At the ML-r²SCAN level, LaTiVN4 in Pna21 shows a formation energy from the elements of -1.5 eV atom⁻¹.
According to ML-r2SCAN+rVV10, orthorhombic SbRh3SeS(001) in Cmmm, No. 65 has a work function φ of 4.9 eV.
At the ML-r²SCAN level, hexagonal NiAl2Si(0001) in P6_3/mmc, No. 194 shows a work function φ of 4.1 eV.
At the ML-r²SCAN level, the iridium–manganese anti-site defect pair in tetragonal Mn3NiIr12 in P4/mmm, No. 123 (charge: 0) shows a formation energy of a close antisite pair of 0.1 eV.